Estimated by a model fitted to DFT

When Mg on Ga's site next to interstitial vanadium (V, which isn't a vacancy) in zinc-blende GaP (F-43m) is calculated with ML-predicted HSE06 (remark: shallow levels aren't counted), the transition level ε(1+/0) measured from the VBM is 1.04 eV.
When the (Pd_{Si}–N_{i}) defect complex in 4H-SiC is calculated with estimated HSE06 (remark: shallow levels aren't counted), the transition level ε(0/1-) measured from the VBM is 1.45 eV.
We ran ML-HSE06 on the (Al_{In}–P_{In}) defect complex in InP (remark: shallow levels aren't counted) and found that its transition level ε(2+/1+) measured from the VBM is 0.92 eV.
When the (N_{O}–K_{i}) defect complex in monoclinic ordered Hf0.5Zr0.5O2 (No. 7) (alloy in an ordered configuration) is calculated with ML-predicted HSE06 (remark: shallow levels aren't counted), the transition level ε(4+/2+) measured from the VBM is 1.55 eV.
When the (Si_{O}–Mn_{i}) defect complex in cubic Sc2O3 (No. 206) is calculated with ML-predicted HSE06 (remark: shallow levels aren't counted), the transition level ε(2+/1+) measured from the VBM is 2.8 eV.
When K in an interstitial position adjacent to vanadium in an interstitial position in AlN is calculated with ML-estimated HSE06 (remark: shallow levels aren't counted), the transition level ε(2+/1+) measured from the VBM is 3.61 eV.
We ran ML-HSE06 on Lu on La's site next to Si on La's site in rhombohedral LaAlO3 (R-3c) (remark: shallow levels aren't counted) and found that its transition level ε(1+/1-) measured from the VBM is 4.63 eV.
We ran ML-estimated HSE06 on the (C_{O}–Ge_{Ga}) defect complex in beta-Ga2O3 (remark: shallow levels aren't counted) and found that its transition level ε(0/1-) measured from the VBM is 3.26 eV.
When the (Sn_{Ge}–F_{i}) defect complex in quartz-type GeO2 is calculated with estimated HSE06 (remark: shallow levels aren't counted), the transition level ε(1+/0) measured from the VBM is 0.79 eV.
When Te on As's site next to Ti on Ga's site in zinc-blende GaAs (F-43m) is calculated with ML-estimated HSE06 (remark: shallow levels aren't counted), the transition level ε(2+/1+) measured from the VBM is 0.21 eV.
When the (Al_{B}–Ni_{i}) defect complex in h-BN is calculated with surrogate HSE06 (remark: shallow levels aren't counted), the transition level ε(2+/1+) measured from the VBM is 0.45 eV.
When the (Zr_{Hf}–Fe_{i}) defect complex in monoclinic HfO2 (No. 14) is calculated with estimated HSE06 (remark: shallow levels aren't counted), the transition level ε(2+/1+) measured from the VBM is 2.35 eV.